Formula; Symmetry; System; Functional; Remark; Result
crystalline NbPbC2–HfO2 interface, interfacial oxygen 7 nm⁻²; -; -; ML-r²SCAN; a learned potential made the glass; unrelaxed work of separation 2.49 J/m²
Al2Br4H6N5ScSn2; Cm; -; ML-HSE06; -; electronic permittivity 3.96
Au5Bi2F21; P-1; -; ML-r²SCAN; -; predicted band gap 2.14 eV
LiCuO; I4/mmm; Mg on Cu's site; ML-r²SCAN with HSE06 band edges; further charges may be stable; transition level above valence band (+1/0) 1.85 eV
AuSn (10-11) (P63/mmc) on top of CaO (100) (Fm-3m); -; -; ML-r²SCAN+rVV10 with HSE06 band edges; this method failed a lab check; electron barrier 2.69 eV
Fm-3m ZrN(100) on P63/mmc BaAgSb(10-12); -; -; ML-r²SCAN+rVV10 with HSE06 band edges; this method failed a lab check; electron barrier 0.22 eV
a-Sb27Ge73; -; -; ML-r²SCAN+D3; a learned potential made the glass; predicted gap without tail states 1.16 eV
BiInO2; Fd-3m; -; ML-r²SCAN+rVV10; -; bulk modulus 107 GPa
Ca2Cd(PO4)2; P-1; -; ML-r²SCAN; -; bulk modulus 83 GPa
Cs2Ga7Te; P63mc; -; ML-GGA-PBEsol; -; formation energy -0.26 eV per atom
AlGaN2 (0001)/Er5Ga3 interface; -; -; ML-r²SCAN with HSE06 band edges; "this method failed a lab check; 4f levels left out"; electron barrier 0.95 eV
BaMg2CrN4; Pmn21; -; ML-r²SCAN; -; static dielectric constant 14.2